single-layer Bi2Te3 on a CoSi2 (110) electrode was studied in ML-r²SCAN+rVV10 with HSE06 band edges (remark: this method failed a lab check), where its electron barrier equals -0.6 eV.
Within ML-r²SCAN+rVV10 with HSE06 band edges, single-layer MoS2 on a TiC (100) electrode (remark: this method failed a lab check) is found to have an electron barrier of 0.5 eV.
Within ML-r2SCAN, cubic Ba2 Lu1 Np1 O6 [Fm-3m] is found to have a formation energy of -3.5 eV per atom.
orthorhombic Nb2 Zn5 [Ibam] was studied in ML-r2SCAN, where its bulk modulus equals 136 GPa.
Within an ML model of a dielectric-dependent hybrid + SOC, the junction between PbSnO3 and K0.5Na0.5Ta0.25Nb0.75O3, pseudomorphic on PbSnO3(001) (remark: this method failed a lab check) is found to have an electron barrier from the first layer into the second of -0.4 eV.
Within ML-r²SCAN with HSE06 band edges, 6H-SiC (0001) covered by Hf3Ge2 (remark: this method failed a lab check) is found to have an electron barrier of 0.7 eV.
The arsenic vacancy (V_As) in trigonal As2 Mg2 Sr1 [P-3m1] was studied in ML-DD-RSH-CAM (remark: further charges may be stable), where its transition level above valence band (+1/0) equals 2.1 eV.
Within ML-r²SCAN with HSE06's shift, a-Ge12Sb15Te40Se33 (at.%) (remark: a learned potential made the glass; this method failed a lab check) is found to have a predicted Tauc gap of 0.9 eV.